| Compound | Symmetry | System | Method | Remark | Result |
|---|---|---|---|---|---|
| orthorhombic Pd₂VC₂ | Cmcm, no. 63 | (011)-oriented surface | ML-r²SCAN+rVV10 | - | electron work function 4.81 eV |
| tetragonal InGeS₃ | P4₂/nmc, no. 137 | - | ML-HSE06 with spin-orbit coupling where it matters, averaged at 300 K, over all directions | - | average hole effective mass (HSE06) 1.20 m₀ |
| trigonal CuGe₂Sb₂ | P3̄m1, no. 164 | - | ML-r²SCAN+rVV10 | - | predicted energy band gap 0.00 eV |
| GaAsP (P fraction 0.5)/In₀.₃₁₂₅Al₀.₂₅Ga₀.₄₃₇₅P heterostructure on a (001) In₀.₁₈₇₅Al₀.₈₁₂₅As substrate | - | - | ML-HSE06 + SOC | this method failed a lab check | barrier height for holes going from GaAs₀.₅P₀.₅ to In₀.₃₁₂₅Al₀.₂₅Ga₀.₄₃₇₅P 0.39 eV |
| monoclinic MnRbHP₃O₁₀ | C2, no. 5 | - | ML-r²SCAN+U | - | valence-band hole effective mass 4.1 m₀ |
| tetragonal ReK₃O₄ | I4̄2m, no. 121 | - | ML-r²SCAN | - | bulk modulus B 35.9 GPa |
| amorphous Si₂₆.₄Al₁₃.₆O₃₃.₆N₂₆.₄ | - | - | ML-r²SCAN+rVV10 | a learned potential made the glass | tensile modulus 165 GPa |
| SrPdF4 | I4/mcm | - | ML-r²SCAN | without LO-TO splitting | highest-frequency Γ mode without LO–TO splitting 510 cm⁻¹ |
| La2CoO5 | P1 | (111) surface | ML-r²SCAN+U+rVV10 | - | ionization energy 5.41 eV |
| Fm-3m LiCl(100) on Pbca PdS2(001) | - | - | ML-r²SCAN+rVV10 with HSE06 band edges | - | barrier height for holes going from LiCl to PdS₂ -2.68 eV |
| Si(100)–MoNi₄ interface, with interfacial Ti | - | - | ML-r²SCAN | - | specific interfacial energy -0.69 J m⁻² |
| tetragonal Mn₃O₄ (trimanganese tetroxide) | P4₂/mbc, no. 135 | missing O atom | ML-r²SCAN with HSE06 band edges | further charges may be stable | acceptor ionization energy (0/−1) 2.48 eV |
| tetragonal In₂Pr₂BaO₇ | P4₂/mnm, no. 136 | - | ML-HSE06 | 4f levels left out | predicted energy band gap 4.04 eV |
| rhombohedral CaSrBS₃ | R3̄m, no. 166 | - | ML-r²SCAN | - | static relative permittivity 9.0 |
| monoclinic IrAg₂PbF₈ | P2/m, no. 10 | (001)-oriented surface | ML-r²SCAN | - | electron work function 5.48 eV |
| amorphous Si₁₈.₅B₁₀.₉Zr₆.₉O₅₆.₇N₇ | - | - | ML-r²SCAN+rVV10 | a learned potential made the glass | tensile modulus 69 GPa |
| amorphous La₃₁.₂Zr₈.₈O₅₁N₉ | - | - | ML-r²SCAN with HSE06's shift | a learned potential made the glass; this method failed a lab check | predicted band gap energy by the Tauc method 3.43 eV |
| ZrO2 | P21/c | Cl on O's site | ML-HSE06 | further charges may be stable | (+1/0) charge transition level above the VBM 4.91 eV |
| rhombohedral NbHfTe₄ | R3m, no. 160 | - | ML-r²SCAN, quasi-harmonic to first order | - | average linear CTE at 300 K (r2SCAN) 14.8 10⁻⁶/K |
| monoclinic Zn₃RhCa₃ | C2/m, no. 12 | - | ML-r²SCAN | - | plasma energy 3.22 eV |
| B16Ir21Ru3 | P-421m | (210) surface | an ML model of the study of adsorption in HSE06+D4 (starting from r²SCAN's structures) | - | HSE06-D4 adsorption energy of CO -2.48 eV |
| amorphous Y75Mg25 oxide | - | - | ML-r²SCAN+rVV10 | a learned potential made the glass | mass per unit volume 4.73 g cm⁻³ |
| Mg(0001) on PtSi(111) (MnP structure) | - | - | ML-r²SCAN+rVV10 | this method failed a lab check | interfacial work of separation 2.14 J m⁻² |
| 4H-SiC(0001̄)–NbPtSi interface | - | - | ML-r²SCAN | - | specific interfacial energy 1.95 J m⁻² |